Provenance: each value below was estimated by a machine-learned model emulating the named method, and none was calculated or measured. Some random noise has been added.

This section concerns the Co(0001)-on-LaScO3(100) (orthorhombic perovskite type) interface carrying 1.2e15 atoms/cm² of sulfur (remark: not checked against measurements), whose work of separation (relaxed separated slabs minus the joined interface, per unit area, with the impurity on its preferred side) in estimated r2SCAN is 0.04 J/m².
For reference, the estimated HSE06 E_b (neutral defects, positive means attraction) for the Zr–Te complex (Zr(Ti)–Te(O)) in anatase titania is 0.7 eV.
Note that the estimated r2SCAN interface segregation energy (referenced to the dopant inside the semiconductor, negative if the best interface site attracts it) for the amorphous Dy0.9Si0.1O1.55/SiGe(001) interface with a substitutional arsenic atom (remark: an idealized interface; a learned potential made the glass) is -0.5 eV.
Estimated r2SCAN segregation energy (minimum dopant energy over interface sites minus its energy within the semiconductor) for the phosphorus-on-Si substitution where RhBi meets Si(001) (remark: an idealized interface): -0.64 eV.
In this work, the work of adhesion (energy per area to part the interface into relaxed surfaces, leaving the impurity where the energy is lower) for Cu(001) in contact with SnO2(110) (rutile type) across an interface containing an amount of fluorine equivalent to 0.38 ML (remark: this method failed a lab check: a work of adhesion's change between two substrates) at the estimated r²SCAN+rVV10 level is 1.8 J/m².
In this work, the binding energy of the complex (isolated defects minus complex) for neutral pair from neutral constituents for a pair made of a substitutional Ga impurity at the Si site and an O interstitial defect (Ga$_{Si}$–O$_{i}$) in zinc-blende Si$_{0.5}$Ge$_{0.5}$ (F-43m, long-range-ordered alloy) at the estimated HSE06 level is 0.3 eV.
According to estimated r2SCAN, the bulk-to-interface transfer energy (dopant energy at the best interface site minus that in the semiconductor) for aluminum on a host lattice site at the interface of YPt2 on Si(110) (remark: an idealized interface) equals -1.4 eV.
With the estimated r²SCAN+rVV10 functional, the relaxed work of separation (impurity left on the energetically preferred surface) for Au(111)/TiSi(001) (FeB type) with 4.2e14 atoms/cm² of aluminum between film and substrate (remark: this method has passed no lab check, and failed one on pairs that react) works out to 2.90 J/m².
Within the estimated HSE06 approximation, the E_b (energy released on pairing) for neutral defects for Ca on the Ga site neighboring Cd on the Ga site in wurtzite GaN takes the value about 0.62 eV.
Estimated relaxed film-substrate work of separation for Ir(001) on RuO2(110) (rutile type) with 8.9e14 carbon atoms per square centimetre where the two meet (remark: not checked against measurements) (estimated r2SCAN): 2.0 J/m².
The estimated HSE06 prediction for the binding energy for neutral defects (isolated defects minus complex) of Ba on Si's site next to interstitial W in zinc-blende SiGe (F-43m, an ordered alloy) is about 1.87 eV.
For the Pt(111)-on-WO3(001) (monoclinic tungsten trioxide type) interface carrying 1.2e15 atoms/cm² of sulfur (remark: this method failed a lab check: a work of adhesion's change between two substrates), the estimated r²SCAN+rVV10 separation energy per unit area (after relaxation, impurity kept on the side that minimizes the energy) is 0.30 J/m².
In the estimated r2SCAN description of an interface between Hf5Ge3 and Si(111) containing the nickel interstitial (remark: an idealized interface), the interfacial segregation energy (energy at the preferred interface site, taking the semiconductor interior as zero) is -1.7 eV.
The entry for the complex formed by substitutional Sc on the Ge site and substitutional Sn on the Si site in zincblende SiGe (ordered mixed crystal) records the estimated HSE06 binding energy of the complex for neutral pair from neutral constituents (> 0 is attractive) as 0.8 eV.
Checked the estimated r2SCAN solute segregation energy (energy with the dopant at its preferred interface site less that with it in the semiconductor) for interstitial cobalt sitting between the W film and the SiGe(001) surface (remark: an idealized interface) and got about -2.20 eV.
For reference, the estimated r2SCAN segregation energy per dopant atom for the Co_i defect at the SiGe(001) face beneath a layer of NbSi2 (CrSi2 type) (remark: an idealized interface) is -3.42 eV.
The binding energy (neutral defects, positive means attraction) for Sn on Al's site next to interstitial Pd in α-Al2O3 (R-3c), according to estimated HSE06, is 0.9 eV.
In the estimated HSE06 description of a gold interstitial defect complexed with a manganese-for-gallium substitution in cubic GaAs, the association energy (neutral defects, energy cost of separating the pair) is about 0.67 eV.
